{"compound": "orthorhombic Cs4Mg3H10", "space_group": "Cmce", "system": "lithium atom occupying a magnesium lattice site", "method": "ML-HSE", "remark": "further charges may be stable", "transition level below conduction band (0/-1) [eV]": 2.81}
{"compound": "Ca6TeS5", "space_group": "C2/m", "system": "Li on Ca's site", "method": "ML-r2SCAN+rVV10 with HSE06 band edges", "remark": "further charges may be stable", "transition level below conduction band (0/-1) [eV]": 2.55}
{"compound": "cubic NaPrTe2", "space_group": "Fd-3m", "system": "vanadium atom occupying a praseodymium lattice site", "method": "ML-r2SCAN+rVV10 with HSE06 band edges", "remark": "further charges may be stable; 4f levels left out", "transition level below conduction band (0/-1) [eV]": 0.89}
{"compound": "tetragonal InAlN2", "space_group": "I-42d", "system": "oxygen atom occupying a nitrogen lattice site", "method": "ML-r2SCAN with HSE06 band edges", "remark": "further charges may be stable", "transition level below conduction band (0/-1) [eV]": 0.01}
{"compound": "orthorhombic Au2O(SeO3)2", "space_group": "Pba2", "system": "chlorine atom occupying an oxygen lattice site", "method": "ML-DD-RSH-CAM", "remark": "further charges may be stable", "transition level below conduction band (0/-1) [eV]": 0.89}
{"compound": "BaLu2Zr2O8", "space_group": "C2/c", "system": "Co on Zr's site", "method": "ML-HSE", "remark": "further charges may be stable", "transition level below conduction band (0/-1) [eV]": 4.07}
{"compound": "hexagonal indium(III) phosphide", "space_group": "P6_3mc", "system": "tin atom occupying an indium lattice site", "method": "ML-HSE", "remark": "further charges may be stable", "transition level below conduction band (0/-1) [eV]": 0.01}
{"compound": "monoclinic Ca2Ge3O8", "space_group": "C2/m", "system": "antimony atom occupying a germanium lattice site", "method": "ML-HSE", "remark": "further charges may be stable", "transition level below conduction band (0/-1) [eV]": 0.72}
{"compound": "monoclinic Ti2Pt2SnGe", "space_group": "Pm", "system": "titanium vacancy", "method": "ML-HSE", "remark": "further charges may be stable", "transition level below conduction band (0/-1) [eV]": 1.04}
{"compound": "rhombohedral AgScO2", "space_group": "R-3m", "system": "nickel atom occupying a scandium lattice site", "method": "ML-HSE", "remark": "further charges may be stable", "transition level below conduction band (0/-1) [eV]": 2.64}
{"compound": "monoclinic YScSe3", "space_group": "C2/m", "system": "zinc atom occupying a scandium lattice site", "method": "ML-HSE", "remark": "further charges may be stable", "transition level below conduction band (0/-1) [eV]": 1.29}
{"compound": "monoclinic YSbSe3", "space_group": "P2_1/m", "system": "tin atom occupying an antimony lattice site", "method": "ML-r2SCAN+rVV10 with HSE06 band edges", "remark": "further charges may be stable", "transition level below conduction band (0/-1) [eV]": 1.08}
{"compound": "alumotantite (aluminium tantalate)", "system": "gallium atom occupying a tantalum lattice site", "method": "ML-HSE", "remark": "further charges may be stable", "transition level below conduction band (0/-1) [eV]": 4.07}
{"compound": "monoclinic Hf(SO3)2", "space_group": "P2_1/c", "system": "oxygen vacancy", "method": "ML-r2SCAN with HSE06 band edges", "remark": "further charges may be stable", "transition level below conduction band (0/-1) [eV]": 1.43}
{"compound": "monoclinic SrSn3S4", "space_group": "Pm", "system": "silver atom occupying a strontium lattice site", "method": "ML-r2SCAN+rVV10 with HSE06 band edges", "remark": "further charges may be stable", "transition level below conduction band (0/-1) [eV]": 1.14}
{"compound": "alpha-hafnium tungstate", "system": "vanadium atom occupying a hafnium lattice site", "method": "ML-r2SCAN with HSE06 band edges", "remark": "further charges may be stable", "transition level below conduction band (0/-1) [eV]": 2.55}
{"compound": "monoclinic zirconium trisulfide", "space_group": "P2_1/m", "system": "silicon atom occupying a sulfur lattice site", "method": "ML-HSE", "remark": "further charges may be stable", "transition level below conduction band (0/-1) [eV]": 0.46}
{"compound": "orthorhombic YSbO4", "space_group": "Cmcm", "system": "fluorine atom occupying an oxygen lattice site", "method": "ML-r2SCAN with HSE06 band edges", "remark": "further charges may be stable", "transition level below conduction band (0/-1) [eV]": 0.75}
{"compound": "monoclinic strontium metaniobate", "system": "manganese atom occupying a niobium lattice site", "method": "ML-r2SCAN with HSE06 band edges", "remark": "further charges may be stable", "transition level below conduction band (0/-1) [eV]": 3.37}
{"compound": "tetragonal MgScAlSe4", "space_group": "P4_122", "system": "aluminum vacancy", "method": "ML-HSE", "remark": "further charges may be stable", "transition level below conduction band (0/-1) [eV]": 1.13}
{"compound": "IrS2", "space_group": "Pnma", "system": "N on S's site", "method": "ML-r2SCAN with HSE06 band edges", "remark": "further charges may be stable", "transition level below conduction band (0/-1) [eV]": 0.97}
{"compound": "tetragonal Cd2TeSe", "space_group": "I-42d", "system": "nitrogen atom occupying a selenium lattice site", "method": "ML-HSE", "remark": "further charges may be stable", "transition level below conduction band (0/-1) [eV]": 1.42}
{"compound": "cubic In3GaAs4", "space_group": "P-43m", "system": "magnesium atom occupying a gallium lattice site", "method": "ML-DD-RSH-CAM", "remark": "further charges may be stable", "transition level below conduction band (0/-1) [eV]": 0.59}
{"compound": "orthorhombic KAg2BO3", "space_group": "Pmmn", "system": "carbon atom occupying an oxygen lattice site", "method": "ML-DD-RSH-CAM", "remark": "further charges may be stable", "transition level below conduction band (0/-1) [eV]": 0.98}